# Surrogate-model predictions for real and hypothetical materials

* Cd2Si(P2O7)2 [C2/c], Si on P's site, in the growth that favours it most: ML-r²SCAN with HSE06 band edges (remark: further charges may be stable) formation energy with the Fermi level at midgap 0.9 eV
* glassy Ga13.6In12.8Sn11.3O62.3: ML-r2SCAN meta-GGA (remark: a learned potential made the glass) ε_s 14
* CrCo3Rh4 [P4/mmm, #123]: ML-r2SCAN meta-GGA ħω_p 5.3 eV
* glassy Zr–Ba–O–N (24.5 at.% Zr, 23.5 at.% Ba, 10.9 at.% O and 41.1 at.% N): ML-r²SCAN+rVV10 (remark: a learned potential made the glass) dens. 5.3 g/cm³
* KSnAs(10-10) with an Au(110) overlayer: ML-r²SCAN+rVV10 (remark: this method failed a lab check) separation work 1.3 J m⁻²
* NaTl2USe4 [P2/m, #10]: ML-r²SCAN+rVV10 isotopically pure average lattice thermal conductivity at room temperature (r2SCAN, BTE) 0.8 W m⁻¹ K⁻¹
* GaAs0.625P0.375/Si0.5625Ge0.4375 on GaAs(001): ML-HSE06+SOC (remark: this method failed a lab check) valence-band offset (GaAs0.625P0.375 minus Si0.5625Ge0.4375) -0.3 eV
* amorphous Si67Te33 oxide: ML-r2SCAN meta-GGA (remark: a learned potential made the glass) ε_s 7.3
* glassy Al–Mg–O–N (25.7 at.% Al, 21 at.% Mg, 40.5 at.% O and 12.8 at.% N): ML-HSE06 hybrid DFT (remark: a learned potential made the glass) predicted gap with tail states 3.6 eV
* amorphous GeTe2 on monolayer MoS2: ML-r²SCAN with hybrid band edges (remark: a learned potential made the glass; this method failed a lab check) electron barrier height 1.0 eV
* Au3Cu on top of SiGe(110): ML-r²SCAN with HSE06 band edges (remark: this method failed a lab check) n-type barrier height 0.8 eV
* Te3SnO8 [P-1, #2], neutral tin-site vacancy, in the tin-rich limit: ML-r²SCAN+rVV10 formation energy E_f 8.7 eV
* WSSe monolayer (S side down) supported on Ti2CCl2: ML-r²SCAN+rVV10 with HSE06 band edges (remark: this method failed a lab check) n-type barrier height 0.7 eV
* NbAs(001) with a LaZn(110) overlayer, fit 2: ML-r²SCAN+rVV10 (remark: this method failed a lab check) separation work 3.2 J m⁻²
* NaLiGa2Te3Se [P-1], Se on Ga's site, in the growth that favours it most: ML-r²SCAN+rVV10 with HSE06 band edges (remark: further charges may be stable) formation energy with the Fermi level at midgap 1.9 eV
* BaZnAl2S5 [Pna21, #33], (001) slab: ML-r2SCAN meta-GGA IP 5.6 eV
* K5Y2Si4O13F [P21/m, #11], gold atom occupying an oxygen lattice site, optimal growth conditions for forming the defect: ML-r²SCAN with HSE06 band edges (remark: further charges may be stable) formation energy with the Fermi level at midgap 2.8 eV
* crystalline Ti3AlC4/Al2O3, with 7 interfacial O atoms per nm²: ML-r2SCAN meta-GGA (remark: a learned potential made the glass) unrelaxed work of separation 2.3 J m⁻²
* RbLaSe2(10-14) with a PbSe(110) overlayer: ML-r²SCAN+rVV10 (remark: this method failed a lab check) separation work 0.6 J m⁻²
* Nb2MgGa3Al4 [P21/m]: ML-r2SCAN meta-GGA E_f -0.3 eV/atom
* ZrMg on amorphous HfO2 with 2 O/nm² between them: ML-r2SCAN meta-GGA (remark: a learned potential made the glass) unrelaxed work of separation 3.0 J m⁻²
* glassy Ga–Al–Ti–O–N (26.3 at.% Ga, 10.9 at.% Al, 3.2 at.% Ti, 54.2 at.% O and 5.4 at.% N): ML-r2SCAN meta-GGA (remark: a learned potential made the glass) ΔE_f -2.4 eV/atom
* CeZrV2O6 [R3]: ML-r²SCAN+U E_f -3.2 eV/atom
* GeS monolayer supported on Mo(110): ML-r²SCAN+rVV10 unrelaxed work of separation W_sep 4.2 J m⁻²
* Rb2Li21Zn7Ni3F43 [R-3c, #167], (01-12) slab: ML-r2SCAN meta-GGA IP 6.0 eV
* YbMg2Cu9 [P63/mmc, #194]: ML-r2SCAN meta-GGA ρ(300 K) 10 μΩ cm
* Ti(0001) on TiC(110) (rock salt structure): ML-r²SCAN+rVV10 (remark: this method failed a lab check) ideal work of separation (W_sep) 5.9 J m⁻²
* In2TlTiBr6 [R3, #146]: ML-HSE06 hybrid DFT predicted energy gap 2.3 eV
* a-PbAs (atomic ratio Pb:As = 85:15): ML-r²SCAN+rVV10 (remark: a learned potential made the glass) energy of formation 0.0 eV/atom
* Zr2Ga on InGaP2(110): ML-r²SCAN with HSE06 band edges (remark: this method failed a lab check) n-type barrier height 0.8 eV
* Na3LiHf9N14 [P2/c, #13], (101) slab: ML-r2SCAN meta-GGA work function 4.2 eV
* Ge/Si0.25Ge0.6875Sn0.0625 on Si0.75Ge0.25(110): ML-HSE06+SOC (remark: this method failed a lab check) valence-band offset (Ge minus Si0.25Ge0.6875Sn0.0625) 0.1 eV